Estimated by a model fitted to DFT

Task: estimate the ML-r2SCAN+rVV10 result for orthorhombic Sb2Se3(101) on orthorhombic Sr2Nb2O7(010).
Answer: work of separation 0.22 J/m^2